Surrogate-model predictions

According to estimated HSE06, an Y_Si substitution beside Mg on the Si site in α-quartz SiO2 (space group P3221) (remark: shallow levels aren't counted) has a depth of the +1/0 level below the CBM of 6.84 eV.
According to ML-HSE06, lanthanum replacing a copper atom next to a lithium atom occupying a copper site in cuprite (Cu2O) (remark: shallow levels aren't counted) has a CBM-referenced depth of ε(+1/0) of 0.46 eV.
According to ML-HSE06, an interstitial K atom next to the Ti monovacancy in tetragonal SrTiO3 (remark: shallow levels aren't counted) has a transition level below conduction band (+1/-3) of 2.2 eV.
At the ML-predicted HSE06 level, interstitial Co and an interstitial H atom side by side in β-Ga2O3 (space group C2/m) (remark: shallow levels aren't counted) shows a E_C − ε(+2/0) of 0.11 eV.
According to ML-estimated HSE06, Ti on Zr's site next to interstitial N in monoclinic ZrO2 (remark: shallow levels aren't counted) has a charge transition level (-2/-3) below the conduction band minimum of 1.02 eV.
At the ML-HSE06 level, W substituting for Ca adjacent to interstitial Ca in CaF2 (space group Fm-3m) (remark: shallow levels aren't counted) shows an energy of the -2/-3 transition below the conduction band bottom of 0.02 eV.
At the ML-predicted HSE06 level, N occupying one O site and the O vacancy side by side in monoclinic HfO2 (remark: shallow levels aren't counted) shows a distance of the +6/+4 level below the conduction band of 4.79 eV.
According to estimated HSE06, the As_Hf-C_O pair in HfZrO4 (space group Pc) (an ordered alloy) (remark: shallow levels aren't counted) has a transition level below conduction band (+7/+5) of 3.92 eV.
At the estimated HSE06 level, a vacant N site paired with the Ta_Al substitutional defect at nearest-neighbour distance in wurtzite AlN (space group P63mc) (remark: shallow levels aren't counted) shows a +4/+3 transition level relative to the CBM (downward) of 5.35 eV.